| Crystal | Space group | Case | Method | Result |
|---|---|---|---|---|
| Sr6Ca5Ga10P16 (strontium calcium gallium phosphide) | No. 1 | at 300 K | ML-DFT (r2SCAN) | lattice thermal conductivity (c) 1.80 W/(m K) |
| Zr5Ge2Bi2 | No. 64 | - | ML-DFT (r2SCAN) | states at the Fermi level 0.613 per eV per atom |